Learned estimates of DFT results for materials that may not exist (not calculations)

## tetragonal V₄Rh₅Sb₅ (I4̄, tetragonal), v(Sb) defect
ML-r²SCAN with HSE06 band edges results
remark: further charges may be stable
(-1/0) CTL above the VBM: 0.61 eV

## triclinic C₂₀H₁₇GeN (P1̄, triclinic), S(N) defect
ML-DD-RSH-CAM results
remark: further charges may be stable
(-1/0) CTL above the VBM: 4.64 eV

## monoclinic RuTaO₅ (Cc, monoclinic), V(O) defect
ML-r²SCAN with HSE06 band edges results
remark: further charges may be stable
(-1/0) CTL above the VBM: 1.44 eV

## MgTe2O5 (Pbcn), Sb on Te's site
ML-HSE06 results
remark: further charges may be stable
(-1/0) CTL above the VBM: 0.55 eV

## AgCd2AlS4 (I-42m), Ag on Cd's site
ML-r²SCAN+rVV10 with HSE06 band edges results
remark: further charges may be stable
(-1/0) CTL above the VBM: 0.83 eV

## MgCdTe2 (P-4m2), Li on Cd's site
ML-HSE06 results
remark: further charges may be stable
(-1/0) CTL above the VBM: 0.24 eV

## monoclinic InAlS₃ (Cc, monoclinic), S(Al) defect
ML-HSE06 results
remark: further charges may be stable
(-1/0) CTL above the VBM: 1.25 eV

## monoclinic Be₂Sn₂As₃P (C2, monoclinic), C(As) defect
ML-r²SCAN with HSE06 band edges results
remark: further charges may be stable
(-1/0) CTL above the VBM: 0.02 eV